These calculated values have been blurred a little, so none is exact

Calculations on a nearest-neighbor Ga_Si–V_C pair in 4H-silicon carbide (P63mc, #186) with approximate HSE yield a charge-state transition level (0/-) referenced to the VBM of 1.92 eV.
Calculations on a nearest-neighbor Sr_Hf–W_Hf pair in monoclinic hafnia with approximate HSE yield a charge-state transition level (2-/3-) referenced to the VBM of 5.27 eV.